Learned estimates of DFT results (not calculations):

| Crystal | Symmetry | Case | Theory | Remark | Result |
|---|---|---|---|---|---|
| Pd2AgGa | P4/mmm | (110)-oriented surface | ML-r2SCAN | - | E_surf 1.3 J/m2 |
| CaGdTiNbO7 | Imma | (112)-oriented surface | ML-r2SCAN | - | E_surf 1.2 J/m2 |
| MoP(10-10)/La2O2Te(103) interface, fit 4 | - | - | ML-r2SCAN+rVV10 | this method failed a lab check | work of separation 1.0 J/m2 |
| WPd7 | P-6m2 | - | ML-r2SCAN | - | mean linear CTE at room temperature 11 ppm/°C |
| C6H13O3P | P2_1/m | neutral C vacancy, μ_C at the C-rich limit | ML-r2SCAN | - | formation energy 0.7 eV |
| LiAcS2 | R-3m | - | ML-r2SCAN+rVV10 | - | shear modulus of elasticity 20 GPa |
| ZrTe(10-10)/Bi4Te3(10-14) Schottky contact | - | - | ML-r2SCAN+rVV10 with HSE06 band edges | this method failed a lab check | n-type SBH 0.2 eV |
| Sc2CrO6 | I-42m | (102)-oriented surface | ML-r2SCAN | - | E_surf 0.7 J/m2 |
| NaF(110) (rock salt structure)/Bi(0001) interface | - | - | ML-r2SCAN+rVV10 with HSE06 band edges | - | n-type SBH 4.2 eV |
| NdCoB5O10 | P2_1/c | (211)-oriented surface, from the bulk band edges | ML-HSE06 | 4f levels left out | E_vac − E_VBM 7.3 eV |
| NbSe2/1L-HfSe2 | - | - | ML-r2SCAN+rVV10 with HSE06 band edges | this method failed a lab check | n-type SBH 0.9 eV |
| junction between AgTaO3 and SrSnO3, strained to BaHf0.25Ti0.75O3 (001) | - | - | an ML model of a dielectric-dependent hybrid + spin-orbit coupling | this method failed a lab check | conduction band offset (second layer relative to the first layer) 0.0 eV |